Machine-learning estimates, not calculations

cubic yttrium oxide (Ia$\bar{3}$, #206), silicon–niobium defect pair (Si$_{\mathrm{Y}}$–Nb$_{\mathrm{Y}}$) by ML-HSE06 (remark: shallow levels aren't counted) -> transition level above valence band (+1/-1) 4.65 eV